The numbers that follow are not calculations or measurements: all are machine-learned estimates of what the specified method would give. Some random noise has been added.

Surrogate HSE06 puts the binding energy (separated minus paired, all defects neutral) for a defect pair in SiGe (F-43m) with the Bi-on-Si substitution next to one C atom in an interstitial position at 0.64 eV.
According to surrogate HSE06, the interstitial binding energy (relative to the existing neutral cluster and a distant neutral interstitial, positive if bound) for Pt at an interstitial site trapped by the vacancy-dopant cluster Bi4V in Ge equals 0.51 eV.
Using surrogate HSE06, we find that the interstitial trapping energy (energy before capture minus energy after, neutral charge states throughout) for Au at an interstitial site added to a vacant site bordered by three Ga in substitutional positions in germanium is 4.84 eV.
For a pair of adjacent defects in silicon comprising Na at a site normally held by Si and the Pd interstitial, the pair binding strength (energy by which the neutral pair lies below its separate neutral constituents) expected from surrogate HSE06 is 2.87 eV.
